Estimates, from a fitted model

For each compound: ML-estimated lattice part of the thermal conductivity [W/(m K)]; ML-estimated average volume per atom [Å³ per atom]; ML-estimated melting point [kelvin]; ML-estimated isotropic shear modulus [GPa]; ML-estimated formation enthalpy [eV/atom]
CuIn0.39Al0.61Te2: 4.1, 28.0, 1143, 22.2, -0.41
ReTiLiTeO5: 3.1, 13.65, 1275, 40.2, -2.1
SiBiS3: 1.8, 23.7, 1017, 17.4, -0.58
In8S6.72Te8.28: 1.2, 28.4, 984, 14.9, -0.45
strontium beryllium arsenide SrBe2As2: 11, 18.95, 1825, 49.4, -0.74
AlCoW intermetallic: 18, 13.55, 1840, 95, -0.24
Ru3Si5Tb2: 5.4, 15.97, 2001, 86, -0.8
cubic niobium bismuth rhodium sulfide Nb0.85BiRh0.9S0.1 [F-43m]: 2.2, 20.0, 1412, 46.2, -0.30
AgAsO: 1.1, 17.21, 884, 17.8, -0.54
tristrontium diphosphide: 1.6, 30.5, 1766, 21.4, -1.2
monoclinic indium tin arsenide InSn2As3 [C2/m]: 2.9, 24.1, 772, 30.8, -0.15
CeFe3.96Co0.04Sb12: 1.6, 22.2, 1220, 59, -0.24
LaTe3Ge: 0.9, 32.2, 1219, 17.2, -1.0
Ca0.4Sr0.6Ni2Sb2: 2.1, 20.5, 1365, 32.3, -0.57